Learned estimates of DFT results (not simulated directly):

interface between Sr(001) and Zr-terminated Zr$_2$SnC(0001) (211 MAX structure) by ML-r2SCAN+rVV10 (remark: this method failed a lab check) -> separation work 1.7 J m⁻²
interface between Ir(111) and Ta$_2$O$_5$(111) (B-type pentoxide structure) by ML-r2SCAN+rVV10 (remark: this method failed a lab check) -> separation work 1.2 J m⁻²
interface between Os(0001) and MgF$_2$(100) (rutile structure) by ML-r2SCAN+rVV10 (remark: this method failed a lab check) -> separation work 0.4 J m⁻²
interface between Ag(001) and LiNbO$_3$(11$\bar{2}$0) (lithium niobate structure) by ML-r2SCAN+rVV10 (remark: this method failed a lab check) -> separation work 0.6 J m⁻²
interface between Ni(111) and Li$_2$O(111) (antifluorite structure) by ML-r2SCAN+rVV10 (remark: this method failed a lab check) -> separation work 0.7 J m⁻²
interface between Ir(111) and NbC(110) (rock salt structure) by ML-r2SCAN+rVV10 (remark: this method failed a lab check) -> separation work 4.9 J m⁻²
Pb(111) on HfSiO4(101) (zircon structure) by ML-r2SCAN+rVV10 (remark: this method failed a lab check) -> separation work 0.7 J m⁻²
interface between Au(001) and BiOCl(001) (matlockite structure) by ML-r2SCAN+rVV10 (remark: this method failed a lab check) -> separation work 0.4 J m⁻²
interface between Bi(0001) and WC-terminated W$_2$C(110) (ζ-Fe2N structure) by ML-r2SCAN+rVV10 (remark: this method failed a lab check) -> separation work 1.6 J m⁻²
Al3Sc(111) on LiNbO3(11−20) (lithium niobate structure) by ML-r2SCAN+rVV10 (remark: this method failed a lab check) -> separation work 1.4 J m⁻²
Sn(100) on Y2Si2O7(111) (thortveitite structure) by ML-r2SCAN+rVV10 (remark: this method failed a lab check) -> separation work 0.5 J m⁻²
interface between Rh(001) and CoSi(001) (FeSi structure) by ML-r2SCAN+rVV10 (remark: this method failed a lab check) -> separation work 4.8 J m⁻²
Ni(111) on RuSi(110) (caesium chloride structure) by ML-r2SCAN+rVV10 (remark: this method failed a lab check) -> separation work 4.2 J m⁻²
Ni(001) on Sr2TiO4(001) (K2NiF4 structure) by ML-r2SCAN+rVV10 (remark: this method failed a lab check) -> separation work 1.3 J m⁻²
interface between Ir(001) and La-terminated La$_2$SiO$_5$(010) (X1 oxyorthosilicate structure) by ML-r2SCAN+rVV10 (remark: this method failed a lab check) -> separation work 1.3 J m⁻²
interface between CuAu(101) and BeAl$_2$O$_4$(101) (olivine structure) by ML-r2SCAN+rVV10 (remark: this method failed a lab check) -> separation work 1.0 J m⁻²